Crystal & Space group & Method & Transverse sound speed [km/s] \\
\hline
AuSn$_{4}$CuTh$_{4}$Tb$_{2}$Se$_{4}$ & Cm & ML-r²SCAN+rVV10 & 2.1 \\
Ru$_{3}$Er$_{2}$Ge$_{5}$ & Ibam & ML-r2SCAN & 2.8 \\